# Output of a DFT surrogate for possibly hypothetical materials (not simulated directly)

compound  symmetry  system  method  remark  result
L12 Ni₃Si (100)/cubic InAs (110) stack  -  -  ML-r2SCAN+rVV10  this method failed a lab check  interfacial work of separation 2.68 J m-2
Cs₄HfSe₄  #137  neutral Se-site vacancy (V_Se), Se-rich  ML-r2SCAN+rVV10  -  E_form 4.61 eV
K2Ti3In2CO12  P-4b2  -  ML-r²SCAN  -  high-frequency dielectric constant 3.77
SrZn2O3  Immm  F on O's site  ML-r2SCAN with HSE06 band edges  further charges may be stable  donor level (+1/0) above E_v 2.98 eV
interface of GaAs₀.₉₃₇₅P₀.₀₆₂₅ with AlAs₀.₇₅Sb₀.₂₅ on GaAs(001)  -  -  ML-HSE06 + spin-orbit coupling  this method failed a lab check  valence band step from AlAs₀.₇₅Sb₀.₂₅ to GaAs₀.₉₃₇₅P₀.₀₆₂₅ 0.05 eV
interface between Zn (0001) and PbF₂ (110)  -  -  ML-r2SCAN+rVV10 with HSE06 band edges  -  n-type barrier height 2.15 eV
BiMn₂O₂(PO₄)  #62  -  ML-r2SCAN+U  -  predicted energy band gap 2.67 eV
film of NbNi₃ on diamond (110)  -  -  ML-r²SCAN  -  interfacial energy γ 3.83 J m-2
(112̄0) CaBePH surface  #156  -  ML-r²SCAN  -  E_vac − E_VBM 4.73 eV
tetragonal BaWO₄ (101) on a trigonal GeO₂ (101̄0) substrate  -  -  ML-r2SCAN+rVV10 with HSE06 band edges  -  valence band step from GeO₂ to BaWO₄ 0.59 eV
Sr0.5Ca0.5TiO3/Sr0.5Pb0.5TiO3 on LaAl0.25Sc0.75O3(001)  -  -  an ML model of a dielectric-dependent hybrid + spin-orbit coupling  this method failed a lab check  conduction band step from Sr₀.₅Ca₀.₅TiO₃ to Sr₀.₅Pb₀.₅TiO₃ -0.12 eV
CoHg₂GaS₄  #82  Co-site vacancy (V_Co)  ML-DD-RSH-CAM  further charges may be stable  acceptor level (0/-1) above E_v 0.93 eV
NdHoF₆  #7  -  ML-r²SCAN  without LO-TO splitting  top zone-centre optical mode 496 cm^-1
Ta₃Te₄Se₂  #156  -  ML-HSE06  -  E_f -0.59 eV per atom
melt-quenched amorphous As₀.₆₄Te₀.₃₆  -  -  ML-r2SCAN with HSE06's shift  a learned potential made the glass; this method failed a lab check  predicted band gap energy by the Tauc method 0.67 eV
single-layer GaTe on a Ru (0001) electrode  -  -  ML-r2SCAN+rVV10 with HSE06 band edges  this method failed a lab check  n-type barrier height 0.75 eV